| crystal | space group | system | theory | remark | result |
|---|---|---|---|---|---|
| SrHf$_{2}$ | R$\bar{3}$m | (0001) facet | ML-DFT (r2SCAN) | - | workfunction 2.63 eV |
| CaInAl | Pnma | neutral Ca vacancy, Ca-rich | ML-DFT (r2SCAN) | - | defect formation energy 1.95 eV |
| ScOBr homobilayer | - | - | ML-r2SCAN+rVV10 | this method failed a lab check | ideal work of separation 0.213 J m⁻² |
| AlZnBTe$_{4}$ | P2$_{1}$ | (10$\bar{2}$) facet | ML-DFT (r2SCAN) | - | surface energy σ 0.27 J m⁻² |
| CaHAt | P4/nmm | - | ML-r2SCAN+rVV10 | - | conduction-band effective mass 0.55 m_e |
| aluminum (Al) | P6$_{3}$/mmc | zinc dissolved at low concentration | ML-DFT (r2SCAN) | - | solution energy E$_{sol}$ (elemental solute reference) 0.27 eV |
| 1L phosphorene supported on Sc(10$\bar{1}$0) | - | - | ML-r2SCAN+rVV10 with HSE06 band edges | this method failed a lab check | φ$_{Bn}$ 1.03 eV |
| ScPd$_{2}$Sn | Fm$\bar{3}$m | one tin and one scandium atom with their lattice sites swapped, charge: 0 | ML-DFT (r2SCAN) | - | formation energy of a close antisite pair 1.53 eV |
| SrMo$_{4}$O$_{12}$ | Im$\bar{3}$m | - | ML-hybrid DFT (HSE06) | - | estimated band gap 0.00 eV |
| Ba3Al2O5Te | Pca21 | - | ML-DFT (r2SCAN) | - | estimated band gap 2.80 eV |
| MnSn$_{7}$O$_{16}$ | I4 | - | ML-DFT (r2SCAN) | - | conduction-band effective mass 2.18 m_e |
| YbAg | Pnma | interstitial Ag (Ag$_{\mathrm{i}}$) diffusion, path: the easiest | ML-r2SCAN on a learned potential's paths | - | migration barrier E$_{m}$ 0.19 eV |
| C dissolved in Ni at 600 K | - | - | ML-DFT (r2SCAN) | - | segregation free energy at grain boundaries (ΔF$_{seg}$) -0.81 eV |
| Al$_{14.2}$B$_{10}$Si$_{9.2}$La$_{8.4}$O$_{40.2}$N$_{18.1}$ glass | - | - | ML-r2SCAN+rVV10 | a learned potential made the glass | dens. 3.71 g cm⁻³ |
| Sb(0001)/rutile-type TiO$_{2}$(100) interface | - | - | ML-r2SCAN+rVV10 | this method failed a lab check | work of separation W$_{sep}$ 0.25 J m⁻² |
| yttrium (Y) | P6$_{3}$/mmc | barium dissolved at low concentration | ML-DFT (r2SCAN) | - | solution energy E$_{sol}$ (elemental solute reference) 1.00 eV |